compound & theory & remark & n-type Schottky barrier height [eV] \\
\hline
P21/m Nb2Se3(10-1) on P6322 SrTa4O11(11-20) & ML-r2SCAN+rVV10 with HSE06 band edges & this method failed a lab check & 1.5 \\
RuSb$_{2}$(110) covered by TiAl(101), lattice match 2 & ML-r2SCAN+rVV10 with HSE06 band edges & this method failed a lab check & -0.1 \\
LiCl(100) covered by tetragonal YSi$_{2}$(103) & ML-r2SCAN+rVV10 with HSE06 band edges & this method failed a lab check & 3.7 \\
ZrGeTe$_{4}$(010) covered by Au(111) & ML-r2SCAN+rVV10 with HSE06 band edges & this method failed a lab check & 0.4 \\
Fm-3m Ag(110) on Im-3 IrP3(110) & ML-r2SCAN+rVV10 with HSE06 band edges & this method failed a lab check & 1.1 \\
In$_{2}$Si$_{2}$O$_{7}$(010) covered by TaN(10$\bar{1}$0) (P$\bar{6}$m2), lattice match 3 & ML-r2SCAN+rVV10 with HSE06 band edges & this method failed a lab check & 1.6 \\
P63/mmc Zn(0001) on I4/mmm Bi2O2Se(112) & ML-r2SCAN+rVV10 with HSE06 band edges & this method failed a lab check & -0.5 \\
Pa-3 CuS2(100) on P63/mmc MoTe2(0001) & ML-r2SCAN+rVV10 with HSE06 band edges & this method failed a lab check & 0.9 \\
CaAgP(10$\bar{1}$0) covered by Be(0001) & ML-r2SCAN+rVV10 with HSE06 band edges & this method failed a lab check & 0.0 \\
R-3m SrSn2As2(0001) on Pm-3m K3OI(100) & ML-r2SCAN+rVV10 with HSE06 band edges & this method failed a lab check & 0.5 \\
RbAgO(110) covered by Nb$_{3}$Pt(100) & ML-r2SCAN+rVV10 with HSE06 band edges & this method failed a lab check & 0.5 \\
Ar(100) covered by Ir(111) & ML-r2SCAN+rVV10 with HSE06 band edges & this method failed a lab check & 4.5 \\